Machine-learning estimates, not calculations

[estimated r2SCAN+rVV10] P213 RuSi(100) on P42/mnm MgTa2O6(100): work of separation per unit area = 0.93 J/m^2
[estimated r2SCAN+rVV10] P213 RhSi(110) on F-43m CuBr(110) (remark: this method failed a lab check: work of separation): work of separation per unit area = 0.9 J/m^2
[estimated r2SCAN+rVV10] P6/mmm ThIr5(0001) on Pmmn Cu3Al(100): work of separation per unit area = 4.6 J/m^2
[estimated r2SCAN+rVV10] B1 NdTe (100) with a hexagonal BaAg5 (10-10) overlayer: work of separation per unit area = 1.07 J/m^2